These calculated values have been blurred a little, so none is exact.

In the approximate r²SCAN description of Pd migration by the interstitial mechanism in SrTiO3 (I4/mcm, tetragonal, charge +2), the migration barrier for 3D percolation is about 2.97 eV.
This section concerns the Si₀.₅Ge₀.₅/Si(110) heterostructure with an interfacial Ge or Si atom replaced by Te (1.19×10¹⁴ per cm²) (remark: the alloy is an ordered stand-in), whose interface segregation energy E_seg with respect to bulk Si in approximate HSE06 is 0.0 eV.
We report the approximate HSE06 metastable charge-state transition level (4+/3+) referenced to the VBM for N on O's site next to Na on Zn's site in wurtzite ZnO (P63mc) (remark: N_O–Na_Zn(+4) may not be converged) as 0.9 eV.
In approximate HSE06, the complex binding energy for neutral pair from neutral constituents (positive means attraction) associated with Cd on In's site next to Mg on In's site in zinc-blende InP (F-43m) (remark: the host may rearrange around Cd_In–Mg_In(0)) is about 0.1 eV.
Note that the approximate HSE06 complex binding energy for (As_C-As_C)× formed from As_C× + As_C× (positive means attraction) for the As_C-As_C complex in diamond (carbon) (remark: As_C–As_C(0) has rearranged away from the named sites; the host may rearrange around As_C–As_C(0); As_C–As_C(0) may not be converged) is 1.03 eV.
Based on approximate HSE06, the complex binding energy for neutral pair from neutral constituents (positive means attraction) for Si on As's site next to Si on As's site in zinc-blende GaAs (F-43m) is estimated at about 0.17 eV.
The predicted E(solute at interface) − E(solute in bulk In₀.₅Ga₀.₅As) for B in place of Ga or In at the interface of In0.5Ga0.5As on InP(001) (0.72×10¹⁴ per cm²), using approximate r²SCAN, is -0.32 eV.
For the ΦBn shift of P_Si in the film at the a-Ti₀.₅₀(Si,Ge)0.50/Si₀.₅Ge₀.₅ interface (sample 11, site 4, neighbors: 2 Ti, 1 Ge, 2 Si), approximate r2SCAN (VASP, relaxed) yields -0.02 eV.
Approximate HSE06 | S on O's site next to a vacancy of Hf in monoclinic HfO2 (P21/c) (remark: S_O–v_Hf(0) can rearrange into a lower defect; S_O–v_Hf can rearrange into a lower defect; the host may rearrange around v_Hf(0)) | complex binding energy for (S_O-V_Hf)× formed from S_O× + V_Hf× (positive means attraction) | about 7.39 eV
The approximate r2SCAN+rVV10 reversible work per unit area to separate the interface into two free surfaces for the rock salt-type LiCl(001)–Rh(001) interface (remark: this method failed a lab check: a work of adhesion's change between two substrates) is about 0.9 J/m^2.
Turning to a N_O center in cubic yttrium sesquioxide, the approximate r²SCAN charge-state transition level (0/−) referenced to the VBM amounts to 1.7 eV.
Approximate r2SCAN+rVV10 with HSE06 band edges valence band step from the top layer to the bottom layer for the HfSSe/SnS vdW heterojunction (remark: this method failed a lab check: barrier for holes): 1.2 eV.
The approximate HSE06 data give the metastable charge-state transition level (0/−) referenced to the VBM for the Nᵢ-Oᵢ complex in elemental silicon as about 0.4 eV.
For ZrNI on ZrNCl, the conduction band step from the bottom layer to the top layer expected from approximate r2SCAN+rVV10 with HSE06 band edges is about 0.02 eV.
